Neural-network predictions for real and hypothetical materials (not first-principles results):

| Compound | Space group | Method | B_0 [GPa] |
|---|---|---|---|
| MgGeSe2 | P-3m1 | ML-r2SCAN+rVV10 | 64 |